Surrogate-model predictions

ZnGa2Te4 (001) (I-4) with a SrZrO3 (010) (Pnma) overlayer by ML-predicted r2SCAN+rVV10 -> work of interfacial separation 1.2 J/m²
InSe (0001) (P-6m2) with a Rb2O (111) (Fm-3m) overlayer by ML-predicted r2SCAN+rVV10 -> work of interfacial separation 0.3 J/m²
Ni3Ge (110) (Pm-3m) with a Rh2P (111) (Fm-3m) overlayer by ML-predicted r2SCAN+rVV10 -> work of interfacial separation 4.2 J/m²
InF3 (10-11) (R-3c) with a SnS (100) (Pnma) overlayer by ML-predicted r2SCAN+rVV10 -> work of interfacial separation 0.5 J/m²
Fd-3m YIr2(111) on R-3m RbLaO2(10-14) by ML-predicted r2SCAN+rVV10 (remark: this method failed a lab check: work of separation) -> work of interfacial separation 1.1 J/m²
HfMo2 (111) (Fd-3m) with a V3S (101) (I-42m) overlayer by ML-predicted r2SCAN+rVV10 -> work of interfacial separation 4.6 J/m²
TbMg (110) (Pm-3m) with a NiSi (001) (Pnma) overlayer by ML-predicted r2SCAN+rVV10 -> work of interfacial separation 2.9 J/m²
K2PtS2 (011) (Immm) with a Ti2AlC (0001) (P63/mmc) overlayer by ML-predicted r2SCAN+rVV10 (remark: this method failed a lab check: work of separation) -> work of interfacial separation 2 J/m²